At the ML-r2SCAN+rVV10 level, AcYAs4 [P6/mmm] shows a bulk modulus B$_0$ of 72 GPa.
At the ML-r²SCAN level, La3AlSi2 [Pnma] shows a bulk modulus B$_0$ of 56 GPa.
According to ML-r²SCAN, WAlP$_2$S [No. 164] has a bulk modulus B$_0$ of 40.1 GPa.
According to ML-r²SCAN, SrScO$_2$ [No. 12] has a bulk modulus B$_0$ of 104 GPa.
According to ML-r²SCAN, LuIr$_3$Sn$_2$ [No. 74] has a bulk modulus B$_0$ of 177 GPa.
At the ML-r2SCAN+rVV10 level, HoTe$_3$As$_2$S$_9$ [No. 12] shows a bulk modulus B$_0$ of 24.5 GPa.
According to ML-r²SCAN, LiCuAgSnF$_{11}$ [No. 41] has a bulk modulus B$_0$ of 42.1 GPa.
At the ML-r2SCAN+rVV10 level, In$_2$SbSe$_2$ [No. 12] shows a bulk modulus B$_0$ of 28.7 GPa.
According to ML-PBEsol, LiMgIn$_6$ [No. 225] has a bulk modulus B$_0$ of 42.8 GPa.
At the ML-r²SCAN level, K2ZnCuNF12 [P21/c] shows a bulk modulus B$_0$ of 20.3 GPa.
At the ML-r2SCAN+rVV10 level, ScCa$_2$Se$_4$ [No. 12] shows a bulk modulus B$_0$ of 45.5 GPa.
At the ML-r²SCAN level, Zr$_6$As$_2$Se [No. 12] shows a bulk modulus B$_0$ of 126 GPa.
According to ML-r²SCAN, Y6InAl5 [Immm] has a bulk modulus B$_0$ of 66 GPa.
According to ML-r²SCAN, SrHf$_2$O$_2$N$_2$ [No. 166] has a bulk modulus B$_0$ of 173 GPa.
According to ML-r2SCAN+rVV10, Cs$_2$SnCl$_6$ [No. 225] has a bulk modulus B$_0$ of 15.5 GPa.
At the ML-r²SCAN level, HoSc$_2$Re$_3$W$_4$C$_8$ [No. 164] shows a bulk modulus B$_0$ of 292 GPa.